# A fitted model's guesses for known or invented materials (not simulated directly)

Task: estimate the ML-r²SCAN result for intermetallic CoTi3 in P-6m2.
Answer: average linear thermal expansivity at T = 300 K 9.2 ×10⁻⁶ K⁻¹

Q: What does ML-r²SCAN give for Ba2As2O5 in P21/c (at 300 kelvin)?
A: The isotopically pure κph is 1.25 W m⁻¹ K⁻¹.